crystal  symmetry  system  functional  remark  result
C$_7$H$_9$NOS  P2$_1$/c  -  ML-r2SCAN+rVV10  -  estimated band gap 3.5 eV
RbSbBrF$_3$  P-1  substitutional Sn impurity at the Sb site (SnSb)  ML-r2SCAN with HSE06 band edges  further charges may be stable  transition level above valence band (0/-1) 1.7 eV
AgBiBaS₃  Cmcm, no. 63  neutral V_{Ag} center, Ag-rich limit  ML-DFT (r2SCAN)  -  formation energy 0.9 eV
Sn$_2$SeS  Pmn2$_1$  -  ML-r2SCAN+rVV10  without LO-TO splitting  highest zone-center phonon 256 cm⁻¹
Ca$_3$IBr$_2$Cl$_3$  C2/m  -  ML-r2SCAN+rVV10  -  mean lattice thermal conductivity with one isotope of each element at 300 K by the Boltzmann equation in r2SCAN 1.4 W/(m K)
PbHfO$_3$/SrHf$_{0.25}$Ti$_{0.75}$O$_3$ heterojunction, (001) orientation, at the in-plane lattice constant of BaSn$_{0.5}$Ti$_{0.5}$O$_3$  -  -  an ML model of a dielectric-dependent hybrid + SOC  this method failed a lab check  hole barrier from the first layer into the second 0.7 eV
KTaO3/BaTi0.5Ge0.5O3 on SrTiO3(001)  -  -  an ML model of a dielectric-dependent hybrid + SOC  this method failed a lab check  electron barrier from the first layer into the second 0.9 eV
(1 1 -2) TaCa$_2$Te$_4$ surface  P1  -  ML-DFT (r2SCAN)  -  surface energy 0.3 J/m²
Mn$_2$Ni$_2$BAuO$_8$  P-1  -  ML-r2SCAN+U and HSE06  -  static dielectric constant 10
(2 0 1) Sn$_2$Zr surface  Cmmm  -  ML-DFT (r2SCAN)  -  work function 4.2 eV
Ta solute in Al at 500 K  -  -  ML-DFT (r2SCAN)  -  free energy of segregation to grain boundaries -0.3 eV
CdSSe (62.5% Se)/AlAsSb (75% Sb) heterojunction, (001) orientation, at the in-plane lattice constant of Al$_{0.625}$Ga$_{0.375}$Sb  -  -  ML-HSE06 + SOC  this method failed a lab check  hole barrier from the first layer into the second -1.2 eV
InSn3  I-42d  (102) surface  ML-DFT (PBEsol)  -  surface energy 0.5 J/m²
amorphous Ga$_{0.81}$Zr$_{0.19}$O$_{1.16}$N$_{0.29}$  -  -  ML-r2SCAN+rVV10  a learned potential made the glass  density 5.3 g/cm³
a-SiO$_2$/a-HfO$_2$ heterostructure with a ternary oxide interlayer of 50 cation% Mg and 50 cation% In  -  -  ML-DFT (r2SCAN)  a learned potential made the glass; this method failed a lab check; the HfO2 is largely crystalline  threshold shift -0.26 V
(0001) RhTlGeSeS$_3$ surface  R-3  -  ML-DFT (r2SCAN)  -  ionization energy 5.1 eV
Pd$_{19}$V$_2$Ti$_4$Ba$_2$  Pmn2$_1$  -  ML-DFT (r2SCAN)  -  estimated band gap 0.0 eV
MnCaBaS$_3$  Cm  -  ML-DFT (r2SCAN)  -  electronic permittivity 5.0
Hg3Se2S  C2  (10-1) surface  ML-r2SCAN+rVV10  -  surface energy 0.4 J/m²
(0001) Co$_2$CuO$_4$ surface  R3m  -  ML-DFT (r2SCAN)  -  adsorption energy of CO by r2SCAN -1.3 eV
InPbRbCl$_6$  P2$_1$  -  ML-r2SCAN+rVV10  -  estimated band gap 3.9 eV
C  P6$_3$/mmc  barium dissolved at low concentration  ML-r2SCAN+rVV10  -  heat of solution from its element 7.6 eV
a-Hf$_{0.7}$La$_{0.3}$O$_{1.85}$–4H-SiC interface  -  -  ML-r2SCAN with hybrid band edges  a learned potential made the glass; this method failed a lab check  electron barrier 0.7 eV
PbZr0.75Sn0.25O3/KTa0.5Nb0.5O3 on PbHfO3(001)  -  -  an ML model of a dielectric-dependent hybrid + SOC  this method failed a lab check  hole barrier from the first layer into the second 0.5 eV
ZnBeTe2  Cm  Sm on Zn's site  ML-r2SCAN+rVV10 with HSE06 band edges  further charges may be stable; 4f levels left out  transition level above valence band (0/-1) 2.1 eV
single-layer PdS$_2$ contacted by PdBi$_2$  -  -  ML-r2SCAN+rVV10  -  unrelaxed work of separation 0.4 J/m²
AuCu$_3$/In$_2$AsP(001) interface  -  -  ML-r2SCAN with HSE06 band edges  this method failed a lab check  electron barrier 0.0 eV
V$_2$ZrCaO$_8$  C2/c  -  ML-DFT (r2SCAN)  -  electronic permittivity by r2SCAN 4.2
VMnO$_2$F$_4$  P4mm  -  ML-r2SCAN+U  -  electron effective mass 2.4 electron masses
UReO6  P21/m  neutral Re vacancy, Re-rich  ML-DFT (r2SCAN)  -  formation energy 7.8 eV
ZrLuSe$_4$  P2/m  -  ML-r2SCAN+rVV10  -  plasma frequency 2.7 eV
NaSrOS  Cmcm  at 300 kelvin  ML-DFT (r2SCAN)  -  isotopically pure lattice thermal conductivity 3.2 W/(m K)